At the ML-r²SCAN+rVV10 level, the (010) facet of orthorhombic Al2Ge2S7 [Pmn21, orthorhombic] shows a valence band maximum below the vacuum level of 6.87 eV. At the ML-r²SCANh level, rhombohedral LiAlWSiN4 [R3m, rhombohedral] shows a heat of formation of -1.13 eV per atom. According to ML-r2SCAN, RhPt4Au4 [I4/mmm] has an intraband plasma frequency of 5.46 eV. According to ML-r2SCAN, CuP13O33 [C2/m] has a CBM effective mass of 13.9 mₑ.